crystal & space group & method & sunlight absorbed by an opaque piece [%] \\
\hline
Ca₂Cu₂Ge & C2/m & ML-r2SCAN & 45 \\
LaZrTe₆ & P4/mmm & ML-r2SCAN & 49 \\
Sr3MoAl4 & Pmmn & ML-r2SCAN & 49 \\
ScAu5Zn6 & Immm & ML-r2SCAN & 28 \\
Sc₄In & I4/mmm & ML-r2SCAN & 47 \\
TiNb₂Sn & P4₂/mmc & ML-r2SCAN & 40 \\
HfMn₅Re₄ & P4/mmm & ML-r2SCAN & 40 \\
CaZrAl10Sn2 & P2/m & ML-r2SCAN & 26 \\
ZrNbSi₂ & P6̄m2 & ML-r2SCAN & 47 \\
MnCo2Rh5S8 & I4/mmm & ML-r2SCAN & 51 \\
MgPt₆Mn₅ & Pna2₁ & ML-r2SCAN & 40 \\
ScPtLa₂ & P2₁/m & ML-r2SCAN & 39 \\